Surrogate-model predictions

formula, method, remark, W_sep [J/m²]
Fm-3m Th(111) on P-6m2 MoP(0001), ML-predicted r2SCAN+rVV10, -, 3.79
I41/amd Sn(110) on R-3m PtCoO2(01-12), ML-predicted r2SCAN+rVV10, -, 1.66
film of Ti (0001) on CoSi₂ (110), ML-predicted r2SCAN+rVV10, "this method has passed no lab check, and failed one on pairs that react", 4.61
tetragonal TiSb₂ (101) deposited on MAX-phase Ti₂AlN (101̄0), ML-predicted r2SCAN+rVV10, -, 1.7
hexagonal Pm (0001) deposited on tetragonal Pd₄Se (001), ML-predicted r2SCAN+rVV10, -, 3.97
fcc Cu (111) deposited on MoSi2-type OsAl₂ (001), ML-predicted r2SCAN+rVV10, this method failed a lab check: work of separation, 3.12
cubic LuMg (110) deposited on rhombohedral Ni₃Se₂ (011̄2), ML-predicted r2SCAN+rVV10, -, 2.75
hexagonal LiPd (101̄0) deposited on orthorhombic InPO₄ (001), ML-predicted r2SCAN+rVV10, this method failed a lab check: work of separation, 1.81
L12 NbIr₃ (111) deposited on hexagonal CuS (0001), ML-predicted r2SCAN+rVV10, -, 2.51
tetragonal FePt (101) deposited on tetragonal CuGaS₂ (101), ML-predicted r2SCAN+rVV10, this method failed a lab check: work of separation, 1.43
cubic LaRu₂ (111) deposited on rhombohedral GeSb₂Te₄ (0001), ML-predicted r2SCAN+rVV10, this method failed a lab check: work of separation, 1.57
FeB-type ZrGe (010) deposited on orthorhombic Mo₂C (010), ML-predicted r2SCAN+rVV10, -, 3.97
tetragonal FePt (001) deposited on rhombohedral La₄Ti₃O₁₂ (011̄2), ML-predicted r2SCAN+rVV10, this method failed a lab check: work of separation, 1.38
film of Cr (110) on LaInO₃ (100), ML-predicted r2SCAN+rVV10, this method failed a lab check: a work of adhesion's change between two substrates, 2.83
orthorhombic Zr₃AlN (001) deposited on tetragonal Zr₃GeO₈ (101), ML-predicted r2SCAN+rVV10, this method failed a lab check: work of separation, 2.88
Fm-3m NbN(100) on C2/m Nb6C5(021), ML-predicted r2SCAN+rVV10, -, 2.2
cubic RuAl (110) deposited on monoclinic As₂Te₃ (100), ML-predicted r2SCAN+rVV10, this method failed a lab check: work of separation, 1.04
cubic Nb₃Sn (111) deposited on α-Ga (001), ML-predicted r2SCAN+rVV10, -, 3.6
Fm-3m Ni(111) on Fm-3m PbS(100), ML-predicted r2SCAN+rVV10, this method failed a lab check: work of separation, 2.01
L12 NbIr₃ (100) deposited on sulvanite-type Cu₃VSe₄ (100), ML-predicted r2SCAN+rVV10, this method failed a lab check: work of separation, 2.02
orthorhombic PtGeSe (010) deposited on orthorhombic Ba₃P₄ (110), ML-predicted r2SCAN+rVV10, -, 0.95
δ-Ni₂Si (100) deposited on orthorhombic IrSi (011), ML-predicted r2SCAN+rVV10, -, 3.39
tetragonal Ni₃P (110) deposited on cubic YPd₃ (100), ML-predicted r2SCAN+rVV10, -, 2.96
cubic PbSe (110) deposited on rhombohedral CaCN₂ (011̄2), ML-predicted r2SCAN+rVV10, -, 0.43
hexagonal YB₂ (112̄0) deposited on cubic Si (110), ML-predicted r2SCAN+rVV10, this method failed a lab check: work of separation, 3.23
4H SiC (0001)A deposited on hexagonal AlN (0001)A, ML-predicted r2SCAN+rVV10, -, 4.72
hexagonal Ti₂GaC (0001) deposited on tetragonal Ir₃Si (101), ML-predicted r2SCAN+rVV10, -, 6.21
R-3m KYS2(0001) on Pnnm Bi2O2S(021), ML-predicted r2SCAN+rVV10, -, 0.69
film of Ni (111) on WO₂ (100), ML-predicted r2SCAN+rVV10, "this method has passed no lab check, and failed one on pairs that react", 2.29
tetragonal TiAl (110) deposited on rhombohedral RbLuO₂ (0001), ML-predicted r2SCAN+rVV10, this method failed a lab check: work of separation, 0.44
cubic CsPbBr₃ (110) deposited on rhombohedral NaHF₂ (011̄2), ML-predicted r2SCAN+rVV10, -, 0.27
Im-3m Li(100) on Pnma PtSi(100), ML-predicted r2SCAN+rVV10, -, 2.52